compound; symmetry; theory; plasma energy ħω_p [eV]
Bi2ZnAu3; #44; ML-DFT (r2SCAN); 5.64